Surrogate-model predictions

According to ML-predicted r2SCAN+rVV10, an Os (0001) coating on MgWO₄ (−111) (remark: this method failed a lab check: a work of adhesion's change between two substrates) has an ideal work of separation of 1.4 J/m2. According to ML-predicted r2SCAN+rVV10, YGa₂ (11-20) covered by LaGa₂ (0001) has an ideal work of separation of 2.8 J/m2. At the ML-predicted r2SCAN+rVV10 level, TiAl(101) on TaN(10−11) (ε-TaN structure) (remark: this method has passed no lab check, and failed one on pairs that react) shows an ideal work of separation of 3.5 J/m2. According to ML-predicted r2SCAN+rVV10, a CuZn (110) coating on Ti-terminated Ti₂AlN (0001) (remark: this method has passed no lab check, and failed one on pairs that react) has an ideal work of separation of 4.2 J/m2. According to ML-predicted r2SCAN+rVV10, Na (110) covered by Fe₃O₄ (111) has an ideal work of separation of 1.8 J/m2. At the ML-predicted r2SCAN+rVV10 level, P63/mmc Re(0001) on R-3m Bi2Te2Se(0001) (remark: this method failed a lab check: work of separation) shows an ideal work of separation of 1.5 J/m2. At the ML-predicted r2SCAN+rVV10 level, Pm-3m BaMoO3(110) on F-43m TbNiSb(110) (remark: this method failed a lab check: work of separation) shows an ideal work of separation of 1.8 J/m2. At the ML-predicted r2SCAN+rVV10 level, Mo₂GaC (0001) covered by Cu₃Al (100) shows an ideal work of separation of 4.4 J/m2. According to ML-predicted r2SCAN+rVV10, MnPS₃ (001) covered by Ti₂O (01-11) (remark: this method failed a lab check: work of separation) has an ideal work of separation of 1.9 J/m2. According to ML-predicted r2SCAN+rVV10, K₃AuO (110) covered by TiIr₃ (100) (remark: this method failed a lab check: work of separation) has an ideal work of separation of 0.8 J/m2. At the ML-predicted r2SCAN+rVV10 level, Cu (110) covered by ZrN (100) shows an ideal work of separation of 2.2 J/m2. According to ML-predicted r2SCAN+rVV10, C2/m Ta2Te3(20-1) on P-62m Pt2Ge(10-10) has an ideal work of separation of 1.1 J/m2. According to ML-predicted r2SCAN+rVV10, BeSe (100) covered by Dy (10-10) (remark: this method failed a lab check: work of separation) has an ideal work of separation of 2 J/m2. At the ML-predicted r2SCAN+rVV10 level, GaAs (100) covered by PtAl (100) (remark: this method failed a lab check: work of separation) shows an ideal work of separation of 1.6 J/m2. At the ML-predicted r2SCAN+rVV10 level, CaTe (100) covered by Cu₂HgSiTe₄ (001) shows an ideal work of separation of 0.6 J/m2. According to ML-predicted r2SCAN+rVV10, Ba₄As₂O (001) covered by ferroelectric orthorhombic HfO₂ (100) has an ideal work of separation of 1.1 J/m2. According to ML-predicted r2SCAN+rVV10, P6/mmm ScB2(0001) on P6/mmm TiB2(10-11) has an ideal work of separation of 4.8 J/m2. At the ML-predicted r2SCAN+rVV10 level, LuIr₂ (110) covered by GdSb (100) shows an ideal work of separation of 2.9 J/m2. According to ML-predicted r2SCAN+rVV10, Ca₄Sb₂O (001) covered by Li (100) (remark: this method failed a lab check: work of separation) has an ideal work of separation of 0.7 J/m2. At the ML-predicted r2SCAN+rVV10 level, TaNi₃ (010) covered by Zr₅Al₃C (10-11) shows an ideal work of separation of 4.8 J/m2. At the ML-predicted r2SCAN+rVV10 level, K₂SnCl₆ (111) covered by Ag (110) (remark: this method failed a lab check: work of separation) shows an ideal work of separation of 0.5 J/m2. According to ML-predicted r2SCAN+rVV10, MoO₃ (100) covered by Ir (100) (remark: this method failed a lab check: work of separation) has an ideal work of separation of 1.3 J/m2. At the ML-predicted r2SCAN+rVV10 level, Pm-3m HoTl(111) on Im-3m Nb(111) shows an ideal work of separation of 3 J/m2. At the ML-predicted r2SCAN+rVV10 level, PtIn₂ (110) covered by Al (110) shows an ideal work of separation of 1.9 J/m2.